cubic HfN (100)/cubic Li3Sb (110) stack | ML-r2SCAN+rVV10 with HSE06 band edges (remark: this method failed a lab check) | n-type Schottky barrier: 0.38 eV